Compound  Space group  Method  Predicted E_gap [eV]
K16Si8PoTe7S16  Cm  ML-HSE06  2.83
Sn2Ga2Se  Cmc21  ML-HSE06  0.05
Ca2Ti3GeO10  P21/c  ML-DD-r2SCANH  5.15
CsKCa6Ge2As2  P2/m  ML-DD-r2SCANH with spin-orbit coupling  1.40